According to ML-r2SCAN meta-GGA, amorphous SiO2/HfO2 with an oxide layer of 75% Po and 25% Ga (remark: a learned potential made the glass; this method failed a lab check; the HfO2 is largely crystalline) has a threshold shift of -0.720 V.
According to ML-r²SCAN with HSE06's shift, amorphous Hf$_{0.38}$Si$_{0.35}$K$_{0.27}$O$_{1.59}$ (remark: a learned potential made the glass; this method failed a lab check) has a predicted Tauc gap of 5.86 eV.